{"compound": "CrZnO(BO3)", "space_group": "Pnma, orthorhombic", "method": "ML-r²SCAN+U", "estimated smallest valence-to-conduction band separation at the same k-point [eV]": 3.1}